Surrogate-model predictions

{"compound": "C2/m TiO(001) on Pmn21 Cu2CdGeS4(010)", "method": "estimated r2SCAN+rVV10", "remark": "this method failed a lab check: work of separation", "separation work [J m-2]": 1.35}
{"compound": "gallium antimonide (111)B (F-43m) covered by zinc telluride (111)A (F-43m)", "method": "estimated r2SCAN+rVV10", "separation work [J m-2]": 1.62}